Estimates, from a fitted model

Columns: ML-estimated highest phonon frequency [THz]; ML-estimated volume per atom [Å³]; ML-estimated modulus of rigidity [GPa]
SmMgTe3 6.7, 30.6, 21
Mg2SnTe4 7.9, 32.2, 14
Sr2La2CoMo2O12 (space group R-3m) 25, 12.91, 53
Na2PtF6 18, 12.99, 17
La2CoSe4 7.0, 24.5, 30
Cs0.93Rb0.07C8 44, 13.76, 62
Ce0.8La0.2O3H3 100, 9.88, 29
KDyO2 14, 16.14, 55
LiCl0.57Br0.43 6.7, 18.90, 19
Gd3RuS6Cl 12, 21.3, 33
MnTeO3 22, 14.67, 29
AlAs0.6P0.4 13, 21.8, 46
LaGeRh 7.0, 21.7, 28
Ag2TeO4 22, 14.01, 17
Li4FeO4 22, 9.62, 41
ErPtS (space group F-43m) 8.1, 19.39, 45